Approximate values from a learned model for known or invented materials (not simulated directly)

Formula & Space group & Functional & Interband ε2 (2 eV) \\
\hline
YMn3B2 & Immm & ML-r²SCAN & 18 \\
Ca2PdRuSn4 & Amm2 & ML-r²SCAN & 15 \\
ZrPtZn4 & Pmma & ML-r²SCAN & 22 \\
tetragonal CaMnC & #129 & ML-r2SCAN+rVV10 & 10 \\